A fitted model's guesses for known or invented materials (not simulated directly).

Co12Pt17 in I-43m, (100) surface | ML-r2SCAN meta-GGA | specific surface energy: 1.94 J m-2
NiSrH2F2 (211) in Pnma | ML-r2SCAN meta-GGA | specific surface energy: 0.61 J m-2
UGePbAu4 (0001) in P6mm | ML-r2SCAN meta-GGA | specific surface energy: 0.76 J m-2
LaCO4 (101) in I4_1/a | ML-r2SCAN meta-GGA | specific surface energy: 0.56 J m-2
Ga9Zn2Gd3 (010) in Immm | ML-r2SCAN meta-GGA | specific surface energy: 0.99 J m-2
LaZnAl11O19 in P63mc, (0001) surface | ML-r2SCAN meta-GGA | specific surface energy: 1.71 J m-2
PbSCl (20-1) in C2/m | ML-r²SCAN+U | specific surface energy: 0.20 J m-2
ScPd6In in Fm-3m, (110) surface | ML-DFT (PBEsol) | specific surface energy: 1.76 J m-2